Predictions of a model fitted to DFT (not calculations)

When GaInSc2Zn [P4/mbm, tetragonal] is calculated with ML-r2SCAN, the reflectance (650 nm) is 54.3 %.
When YScAl2 [P4/mmm] is calculated with ML-r2SCAN, the reflectance (633 nm) is 60.5 %.
When AlBaNi2 [P63/mmc, hexagonal] is calculated with ML-r2SCAN, the interband ε2 (5 eV) is 3.47.
We ran ML-r2SCAN+U shifted to the HSE06 gap on CeO15Rb2Ta5 [P21/m, monoclinic] and found that its refractive index at 589 nm (along c) is 2.02.
We ran ML-r2SCAN+U on Be2O9S2V [P-1, triclinic] and found that its vibrational free energy (298 K) is 84 meV/atom.
We ran ML-r2SCAN + spin-orbit coupling on C12H12Br6Cu2Ac [C2/c] and found that its conduction spin splitting is 0.0 meV.
When Al3CoSn2Zr3 [P-62m, hexagonal] is calculated with ML-r2SCAN, the interband ε2 (2 eV) is 21.3.
We ran ML-r2SCAN on P2Ru4Sc [P42/mnm, tetragonal] and found that its interband ε2 (1.5 eV) is 36.5.
We ran ML-r2SCAN on SrLa2Ta2N6 [Fmmm] and found that its reflectance below the gap is 0.257.
We ran ML-r2SCAN on Sc3Ru2Ga4 [C2/m] and found that its predicted band gap with spin-orbit coupling is 0.00 eV.
When Au2Zn6Al [P-3m1] is calculated with ML-r2SCAN, the permittivity at 633 nm (ε1) is -23.2.
We ran ML-r2SCAN+U on GeSiF6 [R-3m] and found that its hole mass (along c) is 2.74 m_e.
We ran ML-r2SCAN+rVV10 shifted to the HSE06 gap on CdGaSbTe [Pca21, orthorhombic] and found that its refractive index at 589 nm is 3.96.
We ran ML-r2SCAN on Mg3NiPd2Sn3 [P-62m, hexagonal] and found that its universal anisotropy index is 0.52.
When Al4Au8Cu13Sc2 [Cm, monoclinic] is calculated with ML-r2SCAN, the absorption of a small sphere in water (400 to 700 nm) is 18.6 μm²/μm³.
When LaLu3N14P6 [P-421m, tetragonal] is calculated with ML-r2SCAN, the vibrational free energy (100 K) is 97.0 meV/atom.